{"formula": "Tutton's salt Cs2Mg(SO4)2·6H2O", "xc": "ML-r²SCAN", "estimated band gap E_g [eV]": 5.95}